amorphous germanium-silicon-tellurium (9 at.% Ge, 12 at.% Si and 79 at.% Te) / ML-r2SCAN (remark: a learned potential made the glass) / ε_s: 22.3
amorphous Ta24.5B5.7O69.8 / ML-r2SCAN (remark: a learned potential made the glass) / ε_s: 16.0
amorphous La29.2Ta10.3O42.3N18.1 / ML-r2SCAN (remark: a learned potential made the glass) / ε_s: 25.6
amorphous La0.75Te0.25O1.625 / ML-r2SCAN (remark: a learned potential made the glass) / ε_s: 21.6
amorphous Sb26S57Se17 / ML-r2SCAN (remark: a learned potential made the glass) / ε_s: 15.5
amorphous Sb30Li34Se36 / ML-r2SCAN (remark: a learned potential made the glass) / ε_s: 21.4
amorphous Ga22.8Al17.2O60 / ML-r2SCAN (remark: a learned potential made the glass) / ε_s: 10.2
amorphous Si25.6La8.3W2.2O51.1N12.8 / ML-r2SCAN (remark: a learned potential made the glass) / ε_s: 9.8
amorphous In23.5Ga11.5Zn6.2O58.8 / ML-r2SCAN (remark: a learned potential made the glass) / ε_s: 14.6
amorphous Si37Sr33Zr30 oxynitride with 20% N / ML-r2SCAN (remark: a learned potential made the glass) / ε_s: 13.1
amorphous La41Zr39Y11Si9 oxide / ML-r2SCAN (remark: a learned potential made the glass) / ε_s: 22.1
amorphous In15.9Zn14.6B12.4O57.1 / ML-r2SCAN (remark: a learned potential made the glass) / ε_s: 12.0
amorphous In17.2Zn11.6Si11.2O59.9 / ML-r2SCAN (remark: a learned potential made the glass) / ε_s: 11.5
amorphous Sc33.3Zn8.3O58.3 / ML-r2SCAN (remark: a learned potential made the glass) / ε_s: 19.3
amorphous Si65Zr18Te17 oxide / ML-r2SCAN (remark: a learned potential made the glass) / ε_s: 7.06
amorphous Zn13.7In12Al9.4Ga7.7O57.3 / ML-r2SCAN (remark: a learned potential made the glass) / ε_s: 12.4
amorphous Ta44Lu30Al26 oxide / ML-r2SCAN (remark: a learned potential made the glass) / ε_s: 14.6
amorphous Ti25.2Ge5Mg4.3Si1.4O56.3N7.7 / ML-r2SCAN (remark: a learned potential made the glass) / ε_s: 22.5
amorphous Si25.2B5.2Al4.5O65 / ML-r2SCAN (remark: a learned potential made the glass) / ε_s: 4.00
amorphous tin-arsenic-sulfur (91 at.% Sn, 6 at.% As and 3 at.% S) / ML-r2SCAN (remark: a learned potential made the glass) / ε_s: 26.6
amorphous Al22.3Y12.1Ti4.7O60.9 / ML-r2SCAN (remark: a learned potential made the glass) / ε_s: 13.5
amorphous Ba96Ge4 oxide / ML-r2SCAN (remark: a learned potential made the glass) / ε_s: 17.8
amorphous B18.6Si13.8Ti4O63.6 / ML-r2SCAN (remark: a learned potential made the glass) / ε_s: 4.30
amorphous Mo oxynitride with 40% N / ML-r2SCAN (remark: a learned potential made the glass) / ε_s: 21.2